{"compound": "interface between Bi3Cu and Al2O3", "method": "ML-r²SCAN", "remark": "a learned potential made the glass; this method failed a lab check", "effective work function [eV]": 4.36}
{"compound": "NbLa on amorphous ZrO2 with 7 O/nm² between them", "method": "ML-r²SCAN", "remark": "a learned potential made the glass; this method failed a lab check", "effective work function [eV]": 3.50}